Surrogate-model predictions for possibly hypothetical materials (not first-principles results):

Sc₃Rh₇P₄ in C2/m
functional: ML-DFT-r2SCAN
rigidity modulus: 85 GPa

Rh₂OF₂ in C2/m
functional: ML-DFT-r2SCAN
rigidity modulus: 30 GPa

In₂Fe₄Co₉ in Cmmm
functional: ML-DFT-r2SCAN
rigidity modulus: 81 GPa

Y₂HfSi₂ in P4/mbm
functional: ML-DFT-r2SCAN
rigidity modulus: 70 GPa